Estimates for ideal, clean interfaces

1. orthorhombic Ca<sub>3</sub>SiO(100) with a cubic ZnS(110) overlayer: estimated r2SCAN+rVV10 work of separation 1.38 J/m²
2. Fd-3m ScNi2(111) on Pnnm CrB4(001): estimated r2SCAN+rVV10 work of separation 4.37 J/m²
3. orthorhombic Na<sub>2</sub>PtO<sub>2</sub>(010) with a tetragonal SnO<sub>2</sub>(110) overlayer: estimated r2SCAN+rVV10 work of separation 1.07 J/m²
4. tetragonal Ta<sub>2</sub>Se(001) with a cubic FeNi<sub>3</sub>(110) overlayer: estimated r2SCAN+rVV10 work of separation 1.77 J/m²
5. RuAl(110) bonded to BN(110) (zinc blende structure): estimated r2SCAN+rVV10 (remark: this method failed its lab check) work of separation 2.37 J/m²
6. tetragonal Si<sub>3</sub>Ge(112) [diamond structure (110)] with a monoclinic La<sub>2</sub>Si<sub>2</sub>O<sub>7</sub>(011) overlayer: estimated r2SCAN+rVV10 work of separation 1.01 J/m²
7. tetragonal Nb<sub>5</sub>Si<sub>3</sub>(110) with a cubic Au(111) overlayer: estimated r2SCAN+rVV10 work of separation 3.37 J/m²
8. Ti(0001) bonded to Sc-terminated ScB<sub>2</sub>(11−21) (aluminium diboride structure): estimated r2SCAN+rVV10 (remark: this method has passed no lab check, and failed one on pairs that react) work of separation 2.94 J/m²
9. CoAl(110) bonded to CdF<sub>2</sub>(110) (fluorite structure): estimated r2SCAN+rVV10 (remark: this method failed a lab check: a work of adhesion's change between two substrates) work of separation 1.31 J/m²
10. tetragonal Ta<sub>5</sub>Si<sub>3</sub>(101) with a TaN(10-11) [P-62m] overlayer: estimated r2SCAN+rVV10 work of separation 3.68 J/m²
11. rhombohedral AlF<sub>3</sub>(11-20) with a rhombohedral RbPrSe<sub>2</sub>(10-11) overlayer: estimated r2SCAN+rVV10 work of separation 0.66 J/m²
12. hexagonal TaB<sub>2</sub>(0001) with a rhombohedral Ti<sub>5</sub>Al<sub>2</sub>C<sub>3</sub>(0001) overlayer: estimated r2SCAN+rVV10 work of separation 7.21 J/m²
13. orthorhombic BaI<sub>2</sub>(001) with a cubic LaPd<sub>3</sub>(111) overlayer: estimated r2SCAN+rVV10 (remark: this method failed a lab check: work of separation) work of separation 0.81 J/m²
14. hexagonal Ti(10-11) with a cubic SrMg(100) overlayer: estimated r2SCAN+rVV10 work of separation 2.13 J/m²
15. orthorhombic NaMgF<sub>3</sub>(010) with an orthorhombic SrSn(010) overlayer: estimated r2SCAN+rVV10 (remark: this method failed a lab check: work of separation) work of separation 0.67 J/m²
16. Fm-3m VN(100) on C2/m AlNbO4(001): estimated r2SCAN+rVV10 (remark: this method failed a lab check: work of separation) work of separation 0.96 J/m²
17. I4/mmm In(001) on Fm-3m GeTe(110): estimated r2SCAN+rVV10 (remark: this method failed a lab check: work of separation) work of separation 0.66 J/m²
18. cubic Cu(100) with a W(111) [Pm-3n] overlayer: estimated r2SCAN+rVV10 work of separation 4.25 J/m²
19. orthorhombic Sr<sub>2</sub>Ta<sub>2</sub>O<sub>7</sub>(010) with a cubic Fe(110) overlayer: estimated r2SCAN+rVV10 (remark: this method failed a lab check: work of separation) work of separation 0.89 J/m²
20. Fm-3m Al(111) on Fm-3m SnF3(111): estimated r2SCAN+rVV10 (remark: this method failed a lab check: work of separation) work of separation 0.82 J/m²
21. cubic LaPt<sub>2</sub>(111) with a hexagonal Mo<sub>2</sub>GaC(0001) overlayer: estimated r2SCAN+rVV10 work of separation 3.4 J/m²
22. cubic Ti<sub>3</sub>AlC(110) with a cubic ZrN(100) overlayer: estimated r2SCAN+rVV10 work of separation 3.37 J/m²
23. orthorhombic NiSi(001) with a tetragonal FePt(001) overlayer: estimated r2SCAN+rVV10 work of separation 4.56 J/m²
24. orthorhombic OsP<sub>2</sub>(001) with a hexagonal MoN(11-20) overlayer: estimated r2SCAN+rVV10 (remark: this method failed a lab check: work of separation) work of separation 3.68 J/m²
25. Re(0001) bonded to C(111) (diamond structure): estimated r2SCAN+rVV10 (remark: this method failed its lab check) work of separation 2.68 J/m²
26. tetragonal LaSF(001) with a cubic TmTl(110) overlayer: estimated r2SCAN+rVV10 (remark: this method failed a lab check: work of separation) work of separation 1.28 J/m²
27. P42/mnm MoO2(100) on Pnma LaGaO3(110): estimated r2SCAN+rVV10 (remark: this method failed a lab check: work of separation) work of separation 1.59 J/m²
28. Fd-3m Bi2Ir2O7(100) on Fm-3m NbN(100): estimated r2SCAN+rVV10 work of separation 2.59 J/m²
29. R32 Ni3S2(01-12) on F-43m NbFeSb(110): estimated r2SCAN+rVV10 (remark: this method failed a lab check: work of separation) work of separation 2.64 J/m²
30. orthorhombic ZnGeN<sub>2</sub>(100) with a hexagonal ZrNi<sub>3</sub>(10-10) overlayer: estimated r2SCAN+rVV10 (remark: this method failed a lab check: work of separation) work of separation 3.24 J/m²
31. I4/mcm Cr5B3(001) on Pnma NaMgF3(101): estimated r2SCAN+rVV10 (remark: this method failed a lab check: work of separation) work of separation 1.71 J/m²
32. rhombohedral GeSb<sub>2</sub>Te<sub>4</sub>(0001) with a cubic K(111) overlayer: estimated r2SCAN+rVV10 (remark: this method failed a lab check: work of separation) work of separation 0.92 J/m²